Q: What does ML-HSE06 give for As-site C (CAs) in Hf2RhIrAs2 in Pm (remark: further charges may be stable)?
A: The E(−/0) - E_VBM is 0.09 eV.

Q: What does ML-DD-RSH-CAM give for Sb on Ge's site in Zr2Ga8Ge3O22 in Pbcm (remark: further charges may be stable)?
A: The E(−/0) - E_VBM is 5.42 eV.

Q: What does ML-r2SCAN+rVV10 with HSE06 band edges give for Se-site Sb (SbSe) in Sn3GeSe4 in Pm (remark: further charges may be stable)?
A: The E(−/0) - E_VBM is 0.03 eV.

Task: estimate the ML-r2SCAN with HSE06 band edges result for In-site Mg (MgIn) in CuInSiS4 in I-4 (remark: further charges may be stable).
Answer: E(−/0) - E_VBM 0.51 eV

Q: What does ML-r2SCAN+rVV10 with HSE06 band edges give for an O vacancy (VO) in Y2Fe3B3O12 in P-1 (remark: further charges may be stable)?
A: The E(−/0) - E_VBM is 3.53 eV.

Q: What does ML-r2SCAN+rVV10 with HSE06 band edges give for Mg-site Li (LiMg) in MgCdTe2 in R3m (remark: further charges may be stable)?
A: The E(−/0) - E_VBM is 0.19 eV.

Q: What does ML-HSE06 give for an As vacancy (VAs) in Ba4CuAsS3 in P63/mmc (remark: further charges may be stable)?
A: The E(−/0) - E_VBM is 1.47 eV.

Task: estimate the ML-HSE06 result for Ge vacancy in SrGe4O9 in C2 (remark: further charges may be stable).
Answer: E(−/0) - E_VBM 2.76 eV

Q: What does ML-HSE06 give for O-site N (NO) in calcium carbonate in R-3c (remark: further charges may be stable)?
A: The E(−/0) - E_VBM is 3.08 eV.

Q: What does ML-r2SCAN+rVV10 with HSE06 band edges give for a Cl interstitial (Cl_i) in Mg2ICl3 in R-3m (remark: further charges may be stable)?
A: The E(−/0) - E_VBM is 2.00 eV.

Task: estimate the ML-r2SCAN with HSE06 band edges result for a P antisite on the Ga site (PGa) in Ga4AsP3 in P-43m (remark: further charges may be stable).
Answer: E(−/0) - E_VBM 1.80 eV

Task: estimate the ML-r2SCAN+rVV10 with HSE06 band edges result for In on Cd's site in Cd4TeSeS2 in I-42m (remark: further charges may be stable).
Answer: E(−/0) - E_VBM 1.89 eV

Task: estimate the ML-r2SCAN+rVV10 with HSE06 band edges result for Te-site N (NTe) in Be2TeS in Cm (remark: further charges may be stable).
Answer: E(−/0) - E_VBM 0.12 eV

Task: estimate the ML-r2SCAN with HSE06 band edges result for O-site N (NO) in high-temperature monoclinic bismuth phosphate (remark: further charges may be stable).
Answer: E(−/0) - E_VBM 1.75 eV

Q: What does ML-r2SCAN with HSE06 band edges give for an O vacancy (Vac_O) in maricite-type AgMgVO4 (remark: further charges may be stable)?
A: The E(−/0) - E_VBM is 3.20 eV.

Task: estimate the ML-HSE06 result for Bi-site Sn (SnBi) in SrMg2Bi2 in P-3m1 (remark: further charges may be stable).
Answer: E(−/0) - E_VBM 0.05 eV

Q: What does ML-HSE06 give for a vanadium antisite on the Ga site in gallium vanadate in Cmcm (remark: further charges may be stable)?
A: The E(−/0) - E_VBM is 3.93 eV.

Q: What does ML-HSE06 give for N on O's site in BaSnO3 in P-1 (remark: further charges may be stable)?
A: The E(−/0) - E_VBM is 2.06 eV.

Task: estimate the ML-r2SCAN+rVV10 with HSE06 band edges result for Sb-site C (CSb) in antimony trisulfide in C2/m (remark: further charges may be stable).
Answer: E(−/0) - E_VBM 0.44 eV

Task: estimate the ML-HSE06 result for N on S's site in Ag2In2Se3S in C2 (remark: further charges may be stable).
Answer: E(−/0) - E_VBM 0.35 eV

Task: estimate the ML-DD-RSH-CAM result for O-site N (NO) in zinc oxysulfate in P21/m (remark: further charges may be stable).
Answer: E(−/0) - E_VBM 3.59 eV

Q: What does ML-r2SCAN with HSE06 band edges give for O-site N (NO) in Y6SeO12 in Pmma (remark: further charges may be stable)?
A: The E(−/0) - E_VBM is 2.02 eV.

Q: What does ML-HSE06 give for C on In's site in ZrAuIn in F-43m (remark: further charges may be stable)?
A: The E(−/0) - E_VBM is 0.34 eV.

Task: estimate the ML-r2SCAN+rVV10 with HSE06 band edges result for Tb on Zn's site in MgCd2ZnS4 in I-42m (remark: further charges may be stable; 4f levels left out).
Answer: E(−/0) - E_VBM 3.06 eV